Neural-network predictions (not first-principles results):

Hg<sub>0.25</sub>Zn<sub>0.75</sub>S<sub>0.9375</sub>Te<sub>0.0625</sub>/GaAs<sub>0.8125</sub>P<sub>0.1875</sub> heterostructure on GaAs(001) by ML-HSE06 + SOC (remark: this method failed a lab check) => conduction-band edge of GaAs<sub>0.8125</sub>P<sub>0.1875</sub> above that of Hg<sub>0.25</sub>Zn<sub>0.75</sub>S<sub>0.9375</sub>Te<sub>0.0625</sub> 0.41 eV
InP/InAs<sub>0.4375</sub>P<sub>0.5625</sub> heterostructure on InAs(001) by ML-HSE06 + SOC (remark: this method failed a lab check) => conduction-band edge of InAs<sub>0.4375</sub>P<sub>0.5625</sub> above that of InP -0.20 eV
AlAs0.25P0.75/GaAs0.5625Sb0.4375 on GaAs(110) by ML-HSE06 + SOC (remark: this method failed a lab check) => conduction-band edge of GaAs<sub>0.5625</sub>Sb<sub>0.4375</sub> above that of AlAs<sub>0.25</sub>P<sub>0.75</sub> 0.23 eV
AlAs<sub>0.5</sub>P<sub>0.375</sub>Sb<sub>0.125</sub>/In<sub>0.25</sub>Al<sub>0.125</sub>Ga<sub>0.625</sub>As heterostructure on In<sub>0.25</sub>Al<sub>0.75</sub>As(001) by ML-HSE06 + SOC (remark: this method failed a lab check) => conduction-band edge of In<sub>0.25</sub>Al<sub>0.125</sub>Ga<sub>0.625</sub>As above that of AlAs<sub>0.5</sub>P<sub>0.375</sub>Sb<sub>0.125</sub> -0.14 eV